| formula | space group | case | functional | remark | result |
|---|---|---|---|---|---|
| crystalline Mo3WC4 on a-Al2O3 | - | - | ML-DFT-r2SCAN | a learned potential made the glass | ideal work of separation with unrelaxed surfaces 0.9 J/m² |
| Ta10Mo7S2 (tantalum molybdenum sulfide) | I4/mmm, #139 | - | ML-r2SCAN+rVV10 | - | ΔH_f -0.3 eV/atom |
| β-Ga0.75Al1.25O3/β-In0.25Al0.75GaO3 heterojunction grown on β-Al1.5Ga0.5O3(−201) | - | - | an ML model of a dielectric-dependent hybrid+SOC | this method failed a lab check | CBO (second layer relative to the first layer) -0.7 eV |
| non-crystalline Al-Sc-Ti-Si-O (cation ratio Al:Sc:Ti:Si = 71:22:5:2) | - | - | ML-DFT-HSE06 | a learned potential made the glass | predicted band gap E_g including band-tail states 4.7 eV |
| non-crystalline germanium-silicon-selenium-sulfur (7 at.% Ge, 15 at.% Si, 65 at.% Se and 13 at.% S) | - | - | ML-r2SCAN+D3 | a learned potential made the glass | predicted electronic band gap ignoring tail states 2.0 eV |
| rhombohedral Ti5Al2C3(0001) contact to tetragonal CdSiAs2(110) | - | - | ML-r2SCAN+rVV10 with HSE06 band edges | this method failed a lab check | electron injection barrier 0.5 eV |
| film of Hf(0001) on anatase-type TiO2(101) | - | - | ML-r2SCAN+rVV10 with HSE06 band edges | - | electron injection barrier 0.0 eV |
| GaAlAs2 (gallium aluminum arsenide) | P-4m2, #115 | germanium atom occupying an arsenic lattice site (Ge_As), at the defect's most favorable μ limit | ML-r2SCAN with HSE06 band edges | further charges may be stable | formation energy ΔE_f with the Fermi level at the center of the bandgap 0.5 eV |
| Rh | Fm-3m, #225 | dilute V impurity | ML-DFT-r2SCAN | - | heat of solution with respect to the pure elemental solute -1.7 eV |
| Y15TaO22 | C2/c | Y migration by the vacancy mechanism, charge: 3, path: the easiest | ML-HSE06 on a learned potential's paths | - | E_mig 2.2 eV |
| R-3m BaNiF6(10-10) on Pm-3m BaZrO3(100) | - | - | ML-r2SCAN+rVV10 with HSE06 band edges | - | VBO (film relative to the substrate) -2.7 eV |
| Mg2Mn3O8 | R3m | - | ML-r2SCAN+U | - | effective mass of electrons 1.4 m0 |
| Ca2YGaS5 | Cmmm | - | ML-r2SCAN+rVV10 | - | predicted electronic band gap 1.8 eV |
| Cs2Te (cesium telluride) | P42/mnm, #136 | barium atom occupying a cesium lattice site (Ba_Cs) | an ML model of the study of a defect (r2SCAN+rVV10, against HSE06's band edges, with one trapped carrier's self-interaction removed) | further charges may be stable | energy of formation of the defect with the Fermi energy at the gap centre, in the growth limit that favours it -0.2 eV |
| non-crystalline arsenic-antimony-tellurium-selenium (22 at.% As, 14 at.% Sb, 53 at.% Te and 11 at.% Se) | - | - | ML-DFT-HSE06 | a learned potential made the glass | predicted electronic band gap ignoring tail states 1.3 eV |
| Ca3ThTi2N4 | Ima2 | - | ML-DFT-r2SCAN | - | shear modulus 50 GPa |